Calculated results with some random noise added

{"formula": "SiC", "sg": "F-43m", "case": "carbon-vacancy-assisted migration of carbon-site nitrogen, 3C, 1+ charge state", "xc": "approximate DFT (r2SCAN)", "migration barrier (in all three dimensions) [eV]": 4.49}